1. GeS monolayer/CuZn(110): ML-r2SCAN+rVV10 with HSE06 band edges (remark: this method failed a lab check) electron barrier 1.07 eV
2. CaFe₂O₄ (monocalcium ferrite) [Cmcm], for T = 300 K: ML-r2SCAN+U isotopically pure lattice thermal conductivity 5.8 W/(m K)
3. TiPt₂La₄Te₈ [I4̄]: ML-r2SCAN+rVV10 bulk modulus 59 GPa
4. Zr₂CS (zirconium sulfocarbide) [R3̄m]: ML-r2SCAN meta-GGA resistivity at 300 K 17.6 μΩ cm
5. Co₆ScSi₆ [P6̄m2]: ML-r2SCAN meta-GGA predicted band gap 0.00 eV
6. ZrSc₇B₂₄O₄₈ [P1̄], B(Zr): ML-r2SCAN with HSE06 band edges (remark: further charges may be stable) transition level above valence band (+1/0) 0.44 eV
7. Nd₃N₂ [P3̄m1]: ML-r2SCAN meta-GGA mean linear thermal expansion at 300 K 8.5 ppm/K
8. Rb2CdPdI6 [I4/mmm]: ML-r2SCAN+rVV10 formation energy -0.95 eV/atom